1L ZrSe2/Td-MoTe2 / ML-r2SCAN+rVV10 / rigid work of separation 0.3 J m⁻²
Fe in I-43m, dilute Ti solute / ML-r²SCAN / solution energy relative to the elemental solute -0.5 eV
ScAu/InAlAs2 (001) / ML-r2SCAN with HSE06 band edges (remark: this method failed a lab check) / n-type Schottky barrier 0.3 eV
Hg3Se2F2 in I213 / ML-r²SCAN / optical permittivity ε_opt 5.8